Neural-network predictions (not calculations):

[ML-r2SCAN with HSE06 band edges] Na2CuScF7 in Pnma, Cl_Na center, at the allowed chemical potentials that minimize its formation energy (remark: further charges may be stable): formation energy with Fermi level in mid gap = 1.80 eV
[ML-r2SCAN+rVV10 with HSE06 band edges] Ti2SnS6 in P-31m, Ge_Ti center, at the allowed chemical potentials that minimize its formation energy (remark: further charges may be stable): formation energy with Fermi level in mid gap = 0.35 eV
[ML-r2SCAN with HSE06 band edges] Bi4Cu4S9 in Pnma, P_S center, at the allowed chemical potentials that minimize its formation energy (remark: further charges may be stable): formation energy with Fermi level in mid gap = 0.97 eV
[ML-r2SCAN with HSE06 band edges] SrGaNbO5 in C2/c, N_O center, at the allowed chemical potentials that minimize its formation energy (remark: further charges may be stable): formation energy with Fermi level in mid gap = 2.35 eV
[ML-r2SCAN with HSE06 band edges] Ba3ZnNb2O9 in P-3m1, Sc_Ba center, at the allowed chemical potentials that minimize its formation energy (remark: further charges may be stable): formation energy with Fermi level in mid gap = 0.72 eV
[ML-r2SCAN with HSE06 band edges] Cu2ZnSnSe4 in C2, Cu_Zn center, at the allowed chemical potentials that minimize its formation energy (remark: further charges may be stable): formation energy with Fermi level in mid gap = 0.21 eV
[ML-r2SCAN+rVV10 with HSE06 band edges] BaSrCa2Se4 in P2/m, V_Ba center, at the allowed chemical potentials that minimize its formation energy (remark: further charges may be stable): formation energy with Fermi level in mid gap = 0.66 eV
[ML-r2SCAN with HSE06 band edges] ordered CaSe0.2S0.8 in C2/m, O_S center, at the allowed chemical potentials that minimize its formation energy (remark: further charges may be stable): formation energy with Fermi level in mid gap = 0.99 eV